Estimates from a network trained on simulations for possibly hypothetical materials:

ML-DFT (r2SCAN) run on SrIrO3(041) surface (Cmcm) finished: adsorption energy of CH3 calculated with the r²SCAN functional = -0.23 eV